Estimates, from a fitted model

For each compound: ML-estimated band gap [eV]; ML-estimated bulk modulus K [GPa]; ML-estimated high-frequency dielectric constant
Sr0.88LiCa0.12N, 1.8 63 5.3
Ga<sub>1.7</sub>Cu<sub>0.3</sub>Se<sub>2.1</sub>, 1.9 50 7.2
Cu<sub>3</sub>P<sub>4</sub>H<sub>20</sub>C<sub>4</sub>N<sub>2</sub>O<sub>12</sub>, 3.4 27.5 2.7
K2B7H5O14, 6.7 30.2 2.3
Mo<sub>0.8</sub>W<sub>0.2</sub>O<sub>3</sub>, 2.7 49.0 5.4
P0.04H5C9I0.96Br2NO2, 2.6 10.4 3.3
K<sub>2</sub>NiP<sub>2</sub>O<sub>7</sub>, 4.7 48.9 2.4
C2/c Ba<sub>1.8</sub>Sr<sub>0.2</sub>V<sub>4</sub>Te<sub>3</sub>O<sub>18</sub>, 2.7 47.5 4.3
TlGaS<sub>3</sub>, 2.3 28.1 5.9
Hf<sub>0.37</sub>Ta<sub>0.5</sub>N<sub>0.63</sub>O<sub>1.5</sub>, 2.4 192 5.6
Mn<sub>2</sub>P<sub>2</sub>H<sub>10</sub>CCl<sub>2</sub>O<sub>11</sub>, 5.3 33.1 2.5
La<sub>0.9</sub>Ce<sub>0.1</sub>H<sub>3</sub>, 1.7 65 9
Zn<sub>3</sub>CuO<sub>4</sub>, 2.4 130 4.3
Al0.54Ga0.46N, 4.6 206 4.5
Te2WO7, 3.5 42.9 4.8
Ba2LiIO6, 3.7 89 3.6